Estimates, from a fitted model

Columns: ML-estimated average volume per atom [Å^3]; ML-estimated formation energy [eV/at.]; ML-estimated Debye temperature Θ_D [K]
La6Yb2Si | 34 -0.30 149
LuNaTe3 | 31 -1.08 148
PbCoYb2O5 | 13.1 -2.56 312
TiBiH5C6N4O2 | 12.6 -0.32 262
Hg7GdH4 | 17.6 -0.06 127
W6Co4Ca2K6O29 | 13.3 -2.25 377
AuNiCe | 19.9 -0.56 183
NiZr2H2O6 | 9.9 -2.53 526